Properties predicted by machine learning for known or invented materials

## AgPd₃Mg₄ in R3̄m
ML-DFT (r2SCAN) results
enthalpy of formation: -0.59 eV per atom

## amorphous Zn60Si40 oxide
ML-r²SCAN with HSE06's shift results
remark: a learned potential made the glass; this method failed a lab check
estimated E_Tauc: 3.75 eV

## (111) MnTi₂Ge₂ surface in P4/mbm
ML-RPBE results
RPBE ΔE_ads(*N): -1.26 eV

## melt-quenched amorphous lanthanum-antimony-selenium-sulfur (16 at.% La, 51 at.% Sb, 22 at.% Se and 11 at.% S)
ML-r²SCAN+D3 results
remark: a learned potential made the glass
energy of formation (E_form): -0.58 eV per atom

## film of hexagonal MoSe₂(0001) on cubic Li₂Te(111)
ML-r²SCAN+rVV10 with HSE06 band edges results
valence band offset ΔE_v (positive if lower in Li₂Te): -0.59 eV

## PdKCsC₂ in C2/m, H interstitial (Hᵢ)
ML-hybrid DFT (HSE06) results
remark: further charges may be stable
(+1/0) thermodynamic transition level above the valence band edge: 1.55 eV

## Hg₀.₃₁₂₅Mg₀.₆₈₇₅Se₀.₉₃₇₅Te₀.₀₆₂₅/HgₓZn₁₋ₓSe (x = 0.0625) heterostructure (substrate: GaSb(110))
ML-HSE06 + spin-orbit coupling results
remark: this method failed a lab check
conduction band offset ΔE_c (positive if lower in Hg₀.₃₁₂₅Mg₀.₆₈₇₅Se₀.₉₃₇₅Te₀.₀₆₂₅): -0.12 eV

## (101̄1) Pb₂FeHf₆ surface in P6̄2m
ML-DFT (r2SCAN) results
work function φ: 3.77 eV

## (110) Sc₆GeSe₅ surface in C2/m
ML-DFT (PBEsol) results
work function φ: 3.00 eV

## (100) CdCaSrAsP surface in Cmc2₁, from the bulk band edges
ML-DFT (r2SCAN) results
ionization potential (IP): 3.91 eV

## Cd₇HgTe₈ in F4̄3m, Cd-site In (In_{Cd})
ML-hybrid DFT (HSE06) results
remark: further charges may be stable
(+1/0) thermodynamic transition level above the valence band edge: 1.28 eV

## SrSnO₃/BaₓPb₁₋ₓTiO₃ (x = 0.5) heterostructure (substrate: KTaO₃(001))
an ML model of a dielectric-dependent hybrid + spin-orbit coupling results
remark: this method failed a lab check
valence band offset ΔE_v (positive if lower in Ba₀.₅Pb₀.₅TiO₃): -1.58 eV

## Si11Ge11H24N8 in P4/n
ML-r²SCAN+rVV10 results
average electron effective mass: 0.73 mₑ

## (11̄0) Bi₄As₆Se₁₈ surface in P1̄, from the bulk band edges
ML-hybrid DFT (HSE06) results
ionization potential (IP): 5.75 eV

## amorphous Hf45Ti42Zr13 oxide
ML-r²SCAN with HSE06's shift results
remark: a learned potential made the glass; this method failed a lab check
estimated E_Tauc: 4.25 eV

## Pt₈CrV₂ in C2/m
ML-DFT (r2SCAN) results
K_0: 239 GPa

## MoK₂IBr₅ in I4mm
ML-r²SCAN+U+rVV10 results
estimated E_gap: 0.65 eV

## Nb in Im3̄m, dilute Co impurity
ML-DFT (r2SCAN) results
dissolution energy from the elemental solute: 0.27 eV

## film of chalcopyrite MgGeP₂(101) on tetragonal AgGaSe₂(101)
ML-r²SCAN+rVV10 with HSE06 band edges results
valence band offset ΔE_v (positive if lower in AgGaSe₂): 0.11 eV

## Pd₃Rb₂Se₄ in Fddd, Rb-site Ca (Ca_{Rb}), in the growth that favours it most
ML-r²SCAN+rVV10 with HSE06 band edges results
remark: further charges may be stable
formation energy with the Fermi level at midgap: 1.42 eV

## CuBSe₂ in I4̄2d, Se-site P (P_{Se}), in the growth that favours it most
ML-r²SCAN with HSE06 band edges results
remark: further charges may be stable
formation energy with the Fermi level at midgap: 0.28 eV

## melt-quenched amorphous Zn₂₀.₂Al₇.₉W₇.₅Ga₄O₆₀.₅
ML-r²SCAN with HSE06's shift results
remark: a learned potential made the glass; this method failed a lab check
estimated E_Tauc: 4.01 eV

## Ni₅Mn in Cmmm
ML-DFT (r2SCAN) results
ω_p: 5.88 eV

## hexagonal Zr(0001)/rhombohedral KNdS₂(101̄4) Schottky contact
ML-r²SCAN+rVV10 with HSE06 band edges results
remark: this method failed a lab check; 4f levels left out
n-type SBH: 0.27 eV